According to ML-r2SCAN with HSE06 band edges, an As vacancy defect in tantalum iron arsenide (TaFeAs) (space group No. 216) (remark: further charges may be stable) has an acceptor ionization energy (0/-) of 1.00 eV.
At the ML-DD-RSH-CAM level, Si on Al's site in LaMg2Al2GaN4O2 (space group Cmc21) (remark: further charges may be stable) shows an acceptor ionization energy (0/-) of 4.57 eV.